Properties predicted by machine learning

Compound; Functional; Remark; Young's modulus E [GPa]
magnesium-boron-selenium glass (4 at.% Mg, 7 at.% B and 89 at.% Se); ML-r²SCAN; "a learned potential made the glass; the modulus is about 15% above a fully relaxed glass's"; 13.4
arsenic-antimony-tellurium-sulfur glass (10 at.% As, 44 at.% Sb, 40 at.% Te and 6 at.% S); ML-r2SCAN+rVV10; a learned potential made the glass; 22.6
Ga23Ge15.3O54.9N6.8 glass; ML-r2SCAN+rVV10; a learned potential made the glass; 98
amorphous Zr61Ta17Y13Ni9 oxide; ML-r2SCAN+rVV10; a learned potential made the glass; 128